Machine-learning estimates, not calculations

estimated HSE06 run on polar orthorhombic HfO2, W on Hf's site next to Y on Hf's site finished: defect-pair binding energy for W_Hf(-4) + Y_Hf(-1) → W_Hf–Y_Hf(-5) = -0.35 eV
ML-predicted r2SCAN run on ZnO (P63mc), In migration by the interstitial mechanism, wurtzite, charge +3 finished: kinetic barrier to long-range diffusion = 1.09 eV
surrogate HSE06 run on zinc-blende GaAs (F-43m), nearest-neighbour pair of substitutional Cu on the Ga site and one Fe atom in an interstitial position finished: association energy for Cu_Ga(-2) + Fe_i(+1) → Cu_Ga–Fe_i(-1) = 0.93 eV
surrogate HSE06 run on orthorhombic Si2N2O, V_N-Fe_i pair finished: pair binding energy (v_N(0) + Fe_i(+1) → v_N–Fe_i(+1)) = 2.03 eV
ML-r2SCAN run on ZrN (Fm-3m), P migration by the vacancy mechanism, rock-salt, on Zr's site, paired with a vacancy of Zr finished: energy barrier for diffusion (excluding formation) = 3.11 eV
estimated HSE06 run on hexagonal La2O3, interstitial Be atom and substitutional Ca on the La site on neighbouring sites finished: binding energy evaluated at mid-gap = 0.65 eV
ML-estimated HSE06 run on crystalline InGaZnO4, with Ga and Zn ordered in rows, nearest-neighbour pair of the Mg-on-Ga substitution and one Se atom in place of a host O atom (remark: shallow levels aren't counted) finished: transition level above valence band (0/-1) = 1.52 eV
estimated HSE06 run on hexagonal GeO2, S-on-O substitution as a nearest neighbour of Al on the Ge sublattice (remark: shallow levels aren't counted) finished: +4/+3 ionization level above the VBM = 0.31 eV
ML-predicted HSE06 run on cubic CaF2, Cl_i-H_i pair finished: complex binding energy for total charge -2 = -0.19 eV
ML-HSE06 run on 3C-SiC, Pt_C-Na_i pair finished: pair binding energy at total charge +3 = -0.48 eV
surrogate HSE06 run on wurtzite GaN, one K atom in an interstitial position paired with the V_Ga defect at nearest-neighbour distance (remark: shallow levels aren't counted) finished: thermodynamic 0/-1 level above the valence band = 1.22 eV
ML-estimated HSE06 run on bulk 2H-WS2, nearest-neighbor pair of a S atom occupying a W site and Mo substituting for W finished: binding energy, neutral complex from neutral partners = 0.01 eV